Properties predicted by machine learning for real and hypothetical materials.

ML-r2SCAN+rVV10 run on 1L WS2 supported on ZrTe2 finished: W_ad (unrelaxed) = 0.27 J/m^2